Estimates, from a fitted model

# ML-estimated rigidity modulus [GPa]; ML-estimated Debye characteristic temperature [kelvins]; ML-estimated enthalpy of formation from the elements [eV/atom]; ML-estimated bulk modulus [GPa]
MgFe₂ 51 409 0.02 101
La0.5Sr0.5B6 150 846 -0.47 171
In2Cr3C (space group P4132) 62 348 -0.02 135
La₂Cd₆Ga₃P₉ 33.3 275 -0.54 63
Rh0.9Pt0.1 132 422 0.00 260
Sm₂Hf₂WO₁₀ 72 395 -3.42 164
Y₂Pd₂Au 32.7 216 -0.89 104
K₇Os₂Br₁₂Cl₃ 5.9 133 -1.39 13.1
AlH₉C₃ 6.0 328 -0.14 8.4
LaGa₄ClO₈ (space group Cc, monoclinic) 44.5 400 -2.40 109
Ir₀.₈₂Sn₀.₁₈O₂ 94 437 -1.00 283
Ba₂HfZrO₆ 104 498 -3.71 162
Fe4Tc2Mo6I4O21 20.0 250 -1.64 37.6
Cr₂S 63 423 -0.50 115
MgSb 23.4 248 -0.37 42.1
RbTeS₂O₇ 12.9 232 -1.52 22.6